Properties predicted by machine learning for materials that may not exist:

We ran ML-r²SCAN on the (1 1 1) Mg5CuZn4 surface (space group P4/mmm, tetragonal) and found that its E_vac − EF is 3.90 eV.

We ran ML-r²SCAN on a neutral cadmium-site vacancy in CdSiP2 chalcopyrite (Cd-rich conditions) and found that its E_form is 3.18 eV.

When AlN(11-20) covered by LiC(101), coincidence cell 2 is calculated with ML-r2SCAN+rVV10 with HSE06 band edges, the valence band lineup (film measured from the substrate) is -1.10 eV.

When MgGa2As2 (space group P-3m1, trigonal) is calculated with ML-r2SCAN+rVV10, the heat of formation is -0.40 eV per atom.

We ran ML-r2SCAN+rVV10 with HSE06 band edges on S on Se's site in In2Ag2Te2Se3S2 (space group P21) (in the growth that favours it most) (remark: further charges may be stable) and found that its defect formation energy at mid-gap is 0.00 eV.

When Hf(10-10) on a Rb2PtCl6(111) substrate is calculated with ML-r2SCAN+rVV10 with HSE06 band edges (remark: this method failed a lab check), the Ec − EF at the interface is 0.43 eV.

We ran ML-r²SCAN on GaScN2 (space group P3m1, trigonal) and found that its high-frequency dielectric constant is 6.78.

When the (0 0 1) VNiCuZn surface (space group P4mm, tetragonal) is calculated with ML-r²SCAN, the r²SCAN ΔE_ads(S) is -2.03 eV.

We ran an ML model of the study of a defect (r2SCAN, against HSE06's band edges) on an interstitial hydrogen atom in Bi2WO7 (space group Pc, monoclinic) (remark: further charges may be stable) and found that its E_form (mid-gap Fermi level, growth conditions favoring the defect) is -0.26 eV.

When amorphous Zr14.9Ti11.8La8O65.3 is calculated with ML-r²SCAN (remark: a learned potential made the glass), the low-frequency dielectric constant is 25.0.

We ran ML-r2SCAN+rVV10 with HSE06 band edges on I41/a BaAu2O4(112) on P3221 SiO2(10-11), fit 2 and found that its valence band lineup (film measured from the substrate) is 2.04 eV.

When amorphous CoIrHfP (atomic ratio Co:Ir:Hf:P = 41:19:17:23) is calculated with ML-r²SCAN (remark: a learned potential made the glass), the gravimetric density is 12.08 g/cm^3.

When NpOs2Y2 (space group I4/mmm, tetragonal) is calculated with ML-r²SCAN, the intraband plasma frequency is 2.99 eV.

We ran ML-r2SCAN+U on Mo31O45(MnO3) (space group R3, rhombohedral) and found that its K0 is 191 GPa.

When InSe(0001) (P63/mmc) covered by KHoS2(0001) is calculated with ML-r2SCAN+rVV10 with HSE06 band edges (remark: 4f levels left out), the valence band lineup (film measured from the substrate) is 1.22 eV.

When amorphous Sr24Ga18.5La3.7O46.8N7 is calculated with an ML model of a learned potential, the specific mass is 4.50 g/cm^3.